Q: What does ML-r2SCAN meta-GGA give for ScCoPdAl (F4̄3m)?
A: The 700–1350 nm absorption cross section per volume of a sphere in water in the small-particle limit is 6.33 μm²/μm³.